Estimated by a model fitted to DFT

Pbcn W2C(010) on P6/mmm LaZn5(0001) by estimated r2SCAN+rVV10 => separation work 3.37 J/m^2
film of tetragonal HgI2(001) on SiC(111)B [F-43m] by estimated r2SCAN+rVV10 => separation work 0.84 J/m^2
Pm-3m ScAl3(111) on P-3m1 MgAl2C2(0001) by estimated r2SCAN+rVV10 (remark: this method failed a lab check: work of separation) => separation work 1.67 J/m^2
P6/mmm Li3N(10-10) on R-3m RbDyO2(10-14) by estimated r2SCAN+rVV10 => separation work 1.18 J/m^2